Values estimated by a neural network for real and hypothetical materials (not calculations).

We ran ML-r²SCAN with HSE06 band edges on MoRh3 on ZnS(001) (remark: this method failed a lab check) and found that its barrier height ΦBn is 1.31 eV.
We ran ML-r²SCAN with HSE06 band edges on TiIr3 on diamond(110) (remark: this method failed a lab check) and found that its barrier height ΦBn is 4.35 eV.
We ran ML-r²SCAN with HSE06 band edges on the V3Si/β-Ga2O3(100) interface (remark: this method failed a lab check) and found that its barrier height ΦBn is 0.22 eV.
When Ta2Co on O-terminated diamond(110) is calculated with ML-r²SCAN with HSE06 band edges (remark: this method failed a lab check), the barrier height ΦBn is 3.08 eV.